Machine-learning estimates, not calculations

## HfO₂ in Pca2₁, complex of the vanadium interstitial and an aluminum-on-hafnium substitution
ML-estimated HSE06 results
remark: shallow levels aren't counted
double donor level (2+/1+) above Ev: 2.99 eV

## 4H-SiC, Hf_Si-Ba_C associate
estimated HSE06 results
remark: shallow levels aren't counted
double donor level (2+/1+) above Ev: 0.96 eV

## beta-Ga₂O₃ in C2/m, Fᵢ-Li_Ga associate
ML-predicted HSE06 results
remark: shallow levels aren't counted
donor level (1+/0) above Ev: 1.04 eV

## alpha-GaN, v_N-Y_Ga associate
ML-estimated HSE06 results
remark: shallow levels aren't counted
acceptor level (0/1-) above Ev: 3.1 eV

## α-Al2O3 in R-3c, Hf on Al's site next to Sb on Al's site
ML-predicted HSE06 results
remark: shallow levels aren't counted
donor level (1+/0) above Ev: 6.13 eV

## HfZrO₄ in Pc, Oᵢ-Mg_Hf associate, alloy in an ordered configuration
surrogate HSE06 results
remark: shallow levels aren't counted
transition level (2-/4-) above Ev: 2.63 eV

## rutile (TiO₂), Sb_Ti-N_O associate
ML-estimated HSE06 results
remark: shallow levels aren't counted
transition level (6+/5+) above Ev: 1.48 eV

## diamond cubic Si in Fd-3m, interstitial Fe next to interstitial Ni
estimated HSE06 results
remark: shallow levels aren't counted
donor level (1+/0) above Ev: 0.74 eV

## baddeleyite (ZrO₂), Si_Zr-P_Zr associate
estimated HSE06 results
remark: shallow levels aren't counted
transition level (1-/3-) above Ev: 4.9 eV

## hexagonal La₂O₃, Sn_La-Al_La associate
estimated HSE06 results
remark: shallow levels aren't counted
double donor level (2+/1+) above Ev: 0.6 eV